According to ML-r2SCAN+U, Fe4 O14 Pd1 Pt3 (I-43m) (remark: without LO-TO splitting) has a highest-frequency Γ mode without LO–TO splitting of 723 cm^-1.
At the ML-r2SCAN+U level, Co3 Mn1 O8 (R-3m) (remark: without LO-TO splitting) shows a highest-frequency Γ mode without LO–TO splitting of 650 cm^-1.
According to ML-r2SCAN, O3 Sr1 Ti1 (Pm-3m) (remark: without LO-TO splitting) has a highest-frequency Γ mode without LO–TO splitting of 548 cm^-1.
At the ML-r2SCAN level, Li2 Rb1 Sb1 (Pmmn) (remark: without LO-TO splitting) shows a highest-frequency Γ mode without LO–TO splitting of 415 cm^-1.
At the ML-r2SCAN level, Cs1 F7 K1 Pa1 (C2/c) (remark: without LO-TO splitting) shows a highest-frequency Γ mode without LO–TO splitting of 535 cm^-1.
At the ML-r2SCAN level, In1 La4 Ru1 (F-43m) (remark: without LO-TO splitting) shows a highest-frequency Γ mode without LO–TO splitting of 144 cm^-1.
According to ML-r2SCAN+rVV10, F12 Na4 Pt1 Sn1 (R-3) (remark: without LO-TO splitting) has a highest-frequency Γ mode without LO–TO splitting of 620 cm^-1.
According to ML-r2SCAN+rVV10, K2 Mn1 S3 (Cmcm) (remark: without LO-TO splitting) has a highest-frequency Γ mode without LO–TO splitting of 418 cm^-1.
According to ML-r2SCAN, Ba3CaTi4O12 (Im-3m) (remark: without LO-TO splitting) has a highest-frequency Γ mode without LO–TO splitting of 744 cm^-1.
According to ML-r2SCAN, Dy2GeTe3PdO12 (P-1) (remark: without LO-TO splitting) has a highest-frequency Γ mode without LO–TO splitting of 820 cm^-1.
At the ML-r2SCAN+rVV10 level, antiperovskite K3OI (remark: without LO-TO splitting) shows a highest-frequency Γ mode without LO–TO splitting of 241 cm^-1.
According to ML-r2SCAN+rVV10, In3 K2 Na1 O6 (Cmcm) (remark: without LO-TO splitting) has a highest-frequency Γ mode without LO–TO splitting of 573 cm^-1.
According to ML-r2SCAN, Ra4Ni2Hf5SiO18 (P-3m1) (remark: without LO-TO splitting) has a highest-frequency Γ mode without LO–TO splitting of 868 cm^-1.
At the ML-HSE06 level, K1 O8 Re2 Tl1 (I-4) (remark: without LO-TO splitting) shows a highest-frequency Γ mode without LO–TO splitting of 1015 cm^-1.
According to ML-r2SCAN, Tl2BeF4 (Pnma) (remark: without LO-TO splitting) has a highest-frequency Γ mode without LO–TO splitting of 847 cm^-1.
According to ML-r2SCAN+rVV10, AgCuCdSiSe4 (I-4) (remark: without LO-TO splitting) has a highest-frequency Γ mode without LO–TO splitting of 409 cm^-1.
At the ML-r2SCAN level, In4Se3S3 (R-3) (remark: without LO-TO splitting) shows a highest-frequency Γ mode without LO–TO splitting of 302 cm^-1.
At the ML-r2SCAN+rVV10 level, O9 Sc1 Ta3 (P2_1/m) (remark: without LO-TO splitting) shows a highest-frequency Γ mode without LO–TO splitting of 923 cm^-1.
According to ML-r2SCAN, AgSiRhO4 (P21/c) (remark: without LO-TO splitting) has a highest-frequency Γ mode without LO–TO splitting of 949 cm^-1.
According to ML-r2SCAN+U, Nb2 O11 Pt1 Rh1 Te1 (P4_2nm) (remark: without LO-TO splitting) has a highest-frequency Γ mode without LO–TO splitting of 819 cm^-1.
At the ML-r2SCANh level, C2 O6 Zr1 (Fdd2) (remark: without LO-TO splitting) shows a highest-frequency Γ mode without LO–TO splitting of 1654 cm^-1.
At the ML-r2SCAN+rVV10 level, As3 Ca2 K1 Sn1 (P1) (remark: without LO-TO splitting) shows a highest-frequency Γ mode without LO–TO splitting of 252 cm^-1.
At the ML-r2SCAN level, Sr2CrNbO6 (P63/mmc) (remark: without LO-TO splitting) shows a highest-frequency Γ mode without LO–TO splitting of 863 cm^-1.
At the ML-r2SCAN+U level, Fe7 Lu12 Mg3 O38 Zn6 (C2) (remark: without LO-TO splitting) shows a highest-frequency Γ mode without LO–TO splitting of 662 cm^-1.
At the ML-r2SCANh level, Ca2 O16 Si7 (P-4b2) (remark: without LO-TO splitting) shows a highest-frequency Γ mode without LO–TO splitting of 1200 cm^-1.
At the ML-r2SCAN+U level, Ca7 Co1 O32 Zr12 (Cm) (remark: without LO-TO splitting) shows a highest-frequency Γ mode without LO–TO splitting of 695 cm^-1.
At the ML-r2SCAN level, Ra3LaCe3NdGa2O15 (Pmc21) (remark: without LO-TO splitting) shows a highest-frequency Γ mode without LO–TO splitting of 703 cm^-1.
According to ML-r2SCAN, La1 Sb1 Sr1 Te1 (R3m) (remark: without LO-TO splitting) has a highest-frequency Γ mode without LO–TO splitting of 144 cm^-1.
At the ML-r2SCAN level, Sr2LaMgP6Ir2Pd3 (P3m1) (remark: without LO-TO splitting) shows a highest-frequency Γ mode without LO–TO splitting of 408 cm^-1.
According to ML-r2SCAN, PrBS3 (Pna21) (remark: without LO-TO splitting) has a highest-frequency Γ mode without LO–TO splitting of 880 cm^-1.
According to ML-r2SCAN, Y5AsTe4 (R-3m) (remark: without LO-TO splitting) has a highest-frequency Γ mode without LO–TO splitting of 211 cm^-1.
According to ML-r2SCAN+rVV10, Ga2Te3PdS3 (P3m1) (remark: without LO-TO splitting) has a highest-frequency Γ mode without LO–TO splitting of 343 cm^-1.